Values estimated by a neural network for materials that may not exist.

compound & space group & theory & largest phonon band gap [1/cm] \\
\hline
In4 Ir1 Pd2 & I4/mmm & ML-DFT (r2SCAN) & 0 \\
S1 Se2 Sr3 & C2/c & ML-r2SCAN+rVV10 & 2 \\
Ni4 Sc3 Si4 Y1 & Cm & ML-DFT (r2SCAN) & 17 \\
Ca1 In1 Se1 Sn3 Te5 & Pmma & ML-r2SCAN+rVV10 & 4 \\
Ca1 Co1 O4 Si1 & Pnma & ML-r2SCAN+U & 203 \\
Co16 Si7 Ta6 & Fm-3m & ML-DFT (r2SCAN) & 44 \\
O3 Tl1 V1 & Pnma & ML-r2SCAN+U & 235 \\
Cu3 S2 Se2 Ta1 & Cmm2 & ML-DFT (r2SCAN) & 107 \\
Al14 B2 Mg7 O31 & P21 & ML-DFT (r2SCAN) & 28 \\
Cd1 O6 V2 & C2/c & ML-DFT (r2SCAN) & 58 \\
Ge2 Rb2 S5 & C2/c & ML-r2SCAN+rVV10 & 88 \\
Ca1 O3 V1 & P1 & ML-r2SCAN+U & 34 \\
Al4 Co1 O8 Zn1 & F-43m & ML-r2SCAN+U & 5 \\
La1 O3 Sc1 & Pnma & ML-DFT (r2SCAN) & 58 \\
As3 P1 Se2 Zn8 & I-4c2 & ML-r2SCAN+rVV10 & 43 \\
Cd1 Li2 Sn1 Te4 & Pmn21 & ML-DFT (r2SCAN) & 91 \\